GaAs/GaP on GaAs(001) was studied in ML-HSE06 + SOC (remark: this method failed a lab check), where its valence band offset (first layer relative to the second layer) equals 0.3 eV.
the a-SiO2/a-HfO2 interface with La–Li oxide interlayer (cation ratio 50:50, total cation dose 3.6×10¹⁴ cm⁻²) was studied in ML-r2SCAN (remark: a learned potential made the glass; this method failed a lab check; the HfO2 is largely crystalline), where its ΔV_th equals -0.79 V.